Sr-Pt-Sc compound Sr4Pt3Sc in Pmm2 by ML-r2SCAN meta-GGA => Poisson's ratio (μ) 0.30
Ca2Zn2In in C2/m by ML-r2SCAN meta-GGA => Poisson's ratio (μ) 0.27
Mg2RhPtO6 (magnesium rhodium platinum oxide) in R3 by ML-r2SCAN meta-GGA => Poisson's ratio (μ) 0.30
Ca3Si2Ni2C2N in Pmc21 by ML-r2SCAN meta-GGA => Poisson's ratio (μ) 0.27
TaCrC2 (tantalum chromium carbide) in R-3m by ML-r2SCAN meta-GGA => Poisson's ratio (μ) 0.20
Hf2ZrAlB (hafnium zirconium aluminum boride) in P4/mmm by ML-r2SCAN meta-GGA => Poisson's ratio (μ) 0.20
Ba5CaInSn2Bi3 in P-421m by ML-r2SCAN+rVV10 => Poisson's ratio (μ) 0.28
Ca5MgSe6 (calcium magnesium selenide) in C2/c by ML-r2SCAN+rVV10 => Poisson's ratio (μ) 0.22
Ti-Rh-Ga compound Ti2RhGa in Cmmm by ML-r2SCAN meta-GGA => Poisson's ratio (μ) 0.32
Sm-Pt-In compound SmPt4In in F-43m by ML-r2SCAN meta-GGA => Poisson's ratio (μ) 0.35
Zr4Nb8In4BP3 in P-6m2 by ML-r2SCAN meta-GGA => Poisson's ratio (μ) 0.27
Y-Mg-Ag compound YMg2Ag in I4/mmm by ML-r2SCAN meta-GGA => Poisson's ratio (μ) 0.31
Sr4ZrO6 (strontium zirconium oxide) in R-3c by ML-r2SCAN meta-GGA => Poisson's ratio (μ) 0.27
SrAl4Te7 (strontium aluminum telluride) in Pc by ML-r2SCAN+rVV10 => Poisson's ratio (μ) 0.31
Ba2ScWO5N in P212121 by ML-r2SCAN meta-GGA => Poisson's ratio (μ) 0.26
Ca-Sr-Pd compound CaSr6Pd2 in C2/m by ML-r2SCAN meta-GGA => Poisson's ratio (μ) 0.27